## Ta₀.₈Si₀.₂O₂.₄ deposited on 1L-MoTe₂
ML-r2SCAN with hybrid band edges results
remark: a learned potential made the glass; this method failed a lab check
electron barrier height: 0.48 eV

## La₀.₆P₀.₄O₁.₉ deposited on InAs
ML-r2SCAN with hybrid band edges results
remark: a learned potential made the glass; this method failed a lab check
electron barrier height: 4.35 eV